formula & space group & case & method & ΔEf [eV] \\
\hline
monoclinic AuLa3O6 & #10 & neutral vacant Au site, Au-rich conditions & ML-DFT (r2SCAN) & 4.09 \\
Mg2Be6CN & P-4m2 & neutral Be vacancy, Be-rich & ML-DFT (r2SCAN) & 0.34 \\
cubic C13W3Hf16 & #221 & neutral vacant Hf site, Hf-rich conditions & ML-DFT (r2SCAN) & 4.68 \\
tetragonal Be4P2BrCl & #121 & neutral vacant Br site, Br-rich conditions & ML-r2SCAN+rVV10 & 4.17 \\
orthorhombic InTi2Ba6 & #71 & neutral vacant Ba site, Ba-rich conditions & ML-DFT (r2SCAN) & 0.94 \\
NaZn4(BO3)3 & P2/c & neutral B vacancy, B-rich & ML-DFT (r2SCAN) & 9.24 \\
orthorhombic Ni2Co2Zr4Sb3Te & #71 & neutral vacant Sb site, Sb-rich conditions & ML-DFT (r2SCAN) & 4.01 \\
triclinic Al2MgO4 & #2 & neutral vacant O site, O-rich conditions & ML-DFT (r2SCAN) & 6.92 \\
rhombohedral Ru6Re3V4Mn9 & #146 & neutral vacant Re site, Re-rich conditions & ML-DFT (r2SCAN) & 2.01 \\
tetragonal Pt9Ir3Cu6In2 & #123 & neutral vacant In site, In-rich conditions & ML-DFT (r2SCAN) & 2.15 \\
trigonal Sc4CBi2N & #164 & neutral vacant N site, N-rich conditions & ML-DFT (r2SCAN) & 4.47 \\
orthorhombic MoW2TaB4 & #25 & neutral vacant W site, W-rich conditions & ML-DFT (r2SCAN) & 1.21 \\
orthorhombic Ni2GeO4 & #74 & neutral vacant Ni site, Ni-rich conditions & ML-DFT (r2SCAN) & 3.95 \\
rhombohedral SrSb2Te4 & #166 & neutral vacant Sb site, Sb-rich conditions & ML-r2SCAN+rVV10 & 1.44 \\
monoclinic ScH7GaN9 & #15 & neutral vacant N site, N-rich conditions & ML-r2SCAN+rVV10 & 0.82 \\
tetragonal Ta2MgNd2Sr4O13 & #107 & neutral vacant O site, O-rich conditions & ML-DFT (r2SCAN) & 6.11 \\
tetragonal ZnCd2MgS4 & #121 & neutral vacant S site, S-rich conditions & ML-r2SCAN+rVV10 & 3.33 \\
monoclinic Ga2HgSe3 & #12 & neutral vacant Hg site, Hg-rich conditions & ML-r2SCAN+rVV10 & 0.88 \\
tetragonal CoLaPN & #129 & neutral vacant N site, N-rich conditions & ML-DFT (r2SCAN) & 2.28 \\
tetragonal Co3BiSe4 & #121 & neutral vacant Se site, Se-rich conditions & ML-DFT (r2SCAN) & 2.35 \\
tetragonal ordered BeS0.6Se0.4 & #119 & neutral vacant S site, S-rich conditions & ML-DFT (r2SCAN) & 5.26 \\
orthorhombic RuMg3O5 & #67 & neutral vacant O site, O-rich conditions & ML-r2SCAN+U & 4.26 \\
tetragonal InCdHgAgSe4 & #82 & neutral vacant Ag site, Ag-rich conditions & ML-r2SCAN+rVV10 & 0.81 \\
tetragonal Ca2CuN2 & #139 & neutral vacant Ca site, Ca-rich conditions & ML-r2SCAN+rVV10 & 5.17 \\